compound  space group  system  theory  remark  result
amorphous Ga14As65S21  -  -  ML-r²SCAN+rVV10  a learned potential made the glass  density (d) 4.36 g/cm^3
MgNiCoF6  P-31c  at 300 K  ML-r²SCAN+U  -  isotopically pure κph 8.5 W/(m·K)
AlAsP (P content 62.5%)–GaAsP (P content 43.75%) heterointerface, (001) orientation, at the in-plane lattice constant of GaP  -  -  ML-HSE06 + spin-orbit coupling  this method failed a lab check  conduction band lineup (GaAs0.5625P0.4375 measured from AlAs0.375P0.625) 0.59 eV
(11-1) Zr2SN2 surface  C2/c  -  ML-DFT-PBEsol  -  ionization energy 5.40 eV
orthorhombic InOF(100) on an orthorhombic BaTiO3(010) substrate  -  -  ML-r²SCAN+rVV10 with HSE06 band edges  -  valence band lineup (InOF measured from BaTiO3) -1.16 eV
WAs2S2  Pc  H at an interstitial site  an ML model of the study of a defect (r²SCAN+rVV10, against HSE06's band edges)  further charges may be stable  E_f(defect) at EF = (EV + EC)/2 for the most favorable chemical potentials 1.63 eV
orthorhombic CsO(011)/cubic CrN(100) interface  -  -  ML-r²SCAN+rVV10  this method failed a lab check  work of separation 0.41 J/m2
Mg2ZrIn4  I4/mmm  -  ML-DFT (r2SCAN)  -  plasma frequency 4.89 eV
GdMoB4  Pbam  -  ML-DFT (r2SCAN)  -  E_form -0.64 eV atom⁻¹
melt-quenched amorphous SiLiSrON (29.6 at.% Si, 5.2 at.% Li, 2.6 at.% Sr, 58.8 at.% O and 3.8 at.% N)  -  -  ML-r²SCAN with HSE06's shift  a learned potential made the glass; this method failed a lab check  predicted Tauc-plot optical bandgap 6.41 eV
LaAcN2  Pc  -  ML-hybrid DFT (HSE06)  -  predicted band gap Eg 1.33 eV
(101) CdSO4 surface  Pnma  -  ML-DFT (r2SCAN)  -  ionization energy 7.59 eV